Estimates, from a fitted model

Each compound, then its ML-estimated fundamental band gap [eV]
GdScHgTe4: 0.63
InAs0.25P0.75: 1.14
AgCuCd0.05Hg0.95GeSe4: 0.79
KY3SiS7: 3.02
CuZn0.97Co0.03P2O7: 3.19
Mg3Si3.2Ge0.8O12H2: 6.90
Al2Ni0.5Mn0.5O4: 3.88
B0.9C0.1N [P63mc, hexagonal]: 5.70